Provenance: each value below was estimated by a machine-learned model emulating the named method, and none was calculated or measured. Some random noise has been added.

The ML-predicted DFT-r2SCAN functional places the dopant segregation energy (best interface site relative to the semiconductor interior, negative if the interface is preferred) for a single vanadium interstitial at the interface that Si(111) forms with Ni2B (remark: an idealized interface) at -1.51 eV.
Note on Mo(110) in contact with Ga2O3(100) (β-gallia type) across an interface containing 1.3e15 F atoms per square centimetre (remark: this method failed a lab check: a work of adhesion's change between two substrates): film-substrate work of separation (including relaxation, with the impurity remaining on the surface where it is more stable) with ML-predicted r2SCAN+rVV10 is 0.5 J m⁻².
Note on Ru on Mo's site next to interstitial Pd in 2H-MoS2 (P63/mmc): binding energy E_b (neutral defects, energy released on pairing) with ML-predicted DFT-HSE06 is 1.0 eV.
Note that the ML-predicted DFT-HSE06 pairing energy for neutral pair from neutral constituents (> 0 is attractive) for a substitutional Ba impurity adjacent to a N interstitial defect in elemental silicon-I is 2.1 eV.
